Please note that all values here are machine-learned estimates of the indicated method's results, not actual calculations or measurements. Some random noise has been added.

The table lists the estimated HSE06 neutral-interstitial binding energy for the InV complex in Ge after capturing one tantalum atom in an interstitial position as about 2.5 eV.
The value we adopt for the estimated HSE06 binding energy (neutral defects, positive if bound) of the Ru–O complex (Ru(i)–O(Si)) in zinc-blende Si0.5Ge0.5 (F-43m, an ordered alloy) is 1.7 eV.
The estimated HSE06 prediction for the complex binding energy (neutral defects, positive means attraction) of a pair made of a germanium monovacancy and an interstitial fluorine atom in zinc-blende SiGe (alloy in an ordered configuration) is 2.13 eV.
The estimated HSE06 interstitial trapping energy for a dopant-vacancy complex of composition N4V in α-Ge after capturing an interstitial tantalum atom (remark: all defects neutral) is 4.2 eV.
Using estimated HSE06, we find that the complex binding energy for neutral defects (> 0 is attractive) for a defect pair of a gallium substitutional and a niobium substitutional in silicon (Si) is 1.10 eV.
With the estimated HSE06 functional, the incremental interstitial binding energy for chlorine at an interstitial site attached to the vacancy-centred S3V cluster in Si (remark: all defects neutral) works out to 4.40 eV.
Checked the estimated HSE06 interstitial binding energy (relative to the existing neutral cluster and a distant neutral interstitial, positive if bound) for the defect in diamond-cubic Ge made by adding the boron interstitial to the In3V cluster and got 3.4 eV.
Here the neutral-interstitial binding energy for the defect in diamond-cubic Ge (Fd3̄m) made by adding the gold interstitial to a monovacancy with three Al substituted in its first shell is given by estimated HSE06 as 4.28 eV.
